# A fitted model's guesses for possibly hypothetical materials

| Crystal | Theory | Dipole-induced potential shift at the interface [eV] |
|---|---|---|
| PdSi(011) [Pnma]/PdF$_4$(010) [Fdd2] stack | ML-r²SCAN+rVV10 | -4.06 |
| PtCoO$_2$(0001) [R-3m]/Ga$_2$Te$_5$(100) [I4/m] stack | ML-r²SCAN+rVV10 | -0.22 |
| BaB$_2$O$_4$(11-20) [R3c]/Zn$_3$Mo$_2$O$_9$(001) [P2$_1$/m] stack | ML-r²SCAN+rVV10 | -1.61 |
| Ca(111) [Fm-3m]/MgTe(11-20) [P6$_3$mc] stack | ML-r²SCAN+rVV10 | -0.54 |
| Cu$_2$CdGeSe$_4$(001) [I-42m]/SiO$_2$(10-10) [P3$_2$21] stack | ML-r²SCAN+rVV10 | -1.81 |
| MoS$_2$(0001) [R3m]/YCuS$_2$(001) [Pnma] stack | ML-r²SCAN+rVV10 | -0.14 |
| NbSb$_2$(001) [C2/m]/LaSF(101) [P4/nmm] stack, fit 2 | ML-r²SCAN+rVV10 | -0.39 |
| Fm-3m YN(100) on I-42d CuGaS2(103) | ML-r²SCAN+rVV10 | -1.94 |
| LaOBr(001) [P4/nmm]/Ba$_2$MgWO$_6$(110) [Fm-3m] stack | ML-r²SCAN+rVV10 | 0.15 |
| OsSb$_2$(010) [Pnnm]/BN(110) [F-43m] stack | ML-r²SCAN+rVV10 | -0.56 |
| YScO$_3$(100) [Pnma]/Y$_2$O$_3$(110) [Ia-3] stack | ML-r²SCAN+rVV10 | 1.13 |
| CaSc$_2$O$_4$(001) [Pnma]/ZrSiO$_4$(110) [I4$_1$/amd] stack | ML-r²SCAN+rVV10 | -1.26 |
| Pm-3m ZrRh3(110) on P4mm PbTiO3(100) | ML-r²SCAN+rVV10 | 0.27 |
| CaSnF$_6$(01-12) [R-3]/Rb$_2$SnCl$_6$(110) [Fm-3m] stack | ML-r²SCAN+rVV10 | 0.23 |
| BaPdS$_2$(010) [Cmcm]/CdSe(100) [F-43m] stack | ML-r²SCAN+rVV10 | -1.64 |
| Ti$_5$Si$_4$(001) [P4$_1$2$_1$2]/AlN(0001)A [P6$_3$mc] stack | ML-r²SCAN+rVV10 | -0.24 |
| Li$_3$Sb(100) [Fm-3m]/Sr$_2$ZnN$_2$(001) [I4/mmm] stack | ML-r²SCAN+rVV10 | 1.80 |
| P-3m1 La2O2Se(01-11) on I41/a SrMoO4(101) | ML-r²SCAN+rVV10 | 1.13 |
| ZnGa$_2$Se$_4$(100) [I-4]/Sb$_2$S$_3$(100) [Pnma] stack | ML-r²SCAN+rVV10 | 0.29 |
| YCuS$_2$(100) [Pnma]/KDyS$_2$(10-14) [R-3m] stack | ML-r²SCAN+rVV10 | 1.24 |
| RuGe(110) [P2$_1$3]/CaS(100) [Fm-3m] stack | ML-r²SCAN+rVV10 | 1.79 |
| Pb$_2$ZrTiO$_6$(100) [I4mm] [perovskite (110)]/Sr$_2$In$_2$O$_5$(100) [Ima2] stack | ML-r²SCAN+rVV10 | -0.14 |
| HfGeTe$_4$(010) [Cmc2$_1$]/CeO$_2$(110) [Fm-3m] stack | ML-r²SCAN+rVV10 | 0.40 |
| Mo$_3$B$_2$(201) [P4/mbm]/Ta$_2$O$_5$(110) [C2/c] stack, fit 3 | ML-r²SCAN+rVV10 | 0.74 |
| La$_2$O$_2$Te(103) [I4/mmm]/RbH(100) [Fm-3m] stack | ML-r²SCAN+rVV10 | 1.77 |
| InP(100) [F-43m]/CaI$_2$(0001) [P-3m1] stack | ML-r²SCAN+rVV10 | 0.58 |
| NiB(111) [Cmcm]/WS$_2$(0001) [P6$_3$/mmc] stack, fit 2 | ML-r²SCAN+rVV10 | 0.61 |
| I-42m Cu2CdGeTe4(110) on Pnma CaTiO3(001) | ML-r²SCAN+rVV10 | 0.88 |
| PbF$_2$(110) [Fm-3m]/MoS$_2$(0001) [R3m] stack | ML-r²SCAN+rVV10 | 0.00 |
| Ar(100) [Fm-3m]/ScAl$_3$N$_4$(010) [Cm] [wurtzite (11-20)] stack | ML-r²SCAN+rVV10 | -0.34 |
| BaHfN$_2$(001) [P4/nmm]/LaP(100) [Fm-3m] stack | ML-r²SCAN+rVV10 | -2.10 |
| TaRu(111) [P4/mmm]/SnSe(100) [Pnma] stack | ML-r²SCAN+rVV10 | 0.66 |